Estimated by a model fitted to DFT

## film of A-type Nd2O3(01-11) on tetragonal MgH2(100)
ML-estimated r2SCAN+rVV10 results
work of separation: 1.01 J m-2

## Fd-3m LaRu2(110) on P6/mmm NbB2(10-11)
ML-estimated r2SCAN+rVV10 results
work of separation: 3.9 J m-2

## Fd-3m ScNi2(111) on P-3m1 CaCd2P2(0001)
ML-estimated r2SCAN+rVV10 results
remark: this method failed a lab check: work of separation
work of separation: 2.26 J m-2

## film of cubic KBr(100) on cubic ScN(100)
ML-estimated r2SCAN+rVV10 results
work of separation: 0.35 J m-2

## C2/c Ta6S(001) on Im-3m Fe(111)
ML-estimated r2SCAN+rVV10 results
work of separation: 4.84 J m-2

## film of bcc K(110) on rhombohedral Sb(0001)
ML-estimated r2SCAN+rVV10 results
work of separation: 0.66 J m-2

## film of hcp Lu(0001) on CsCl-type SmRh(111)
ML-estimated r2SCAN+rVV10 results
work of separation: 3.36 J m-2

## film of tetragonal Ta2Si(101) on trigonal SrMg2As2(0001)
ML-estimated r2SCAN+rVV10 results
remark: this method failed a lab check: work of separation
work of separation: 1.84 J m-2

## I-42d CuInSe2(103) on P-4m2 InGaAs2(100) [zincblende (110)]
ML-estimated r2SCAN+rVV10 results
work of separation: 0.8 J m-2

## film of hexagonal MoC(10-10) on hcp Os(10-10)
ML-estimated r2SCAN+rVV10 results
work of separation: 5.69 J m-2

## film of B2 YAg(110) on rhombohedral Sr2NI(0001)
ML-estimated r2SCAN+rVV10 results
remark: this method failed a lab check: work of separation
work of separation: 0.45 J m-2

## film of tetragonal ZrS(001) on δ-NbN(100)
ML-estimated r2SCAN+rVV10 results
work of separation: 1 J m-2